Surrogate-model predictions

tetragonal Co2B(211) with a cubic TbMg(110) overlayer by estimated r2SCAN+rVV10 → work of separation per unit area 3.35 J/m^2
Fm-3m Cu(100) on P6/mmm FeSn(0001) by estimated r2SCAN+rVV10 → work of separation per unit area 3.14 J/m^2
tetragonal CaGeN2(110) with an orthorhombic RuSb2(010) overlayer by estimated r2SCAN+rVV10 → work of separation per unit area 0.78 J/m^2
Pm-3m PdCu3(110) on Cmcm CaPtO3(110) by estimated r2SCAN+rVV10 (remark: this method failed a lab check: work of separation) → work of separation per unit area 2.85 J/m^2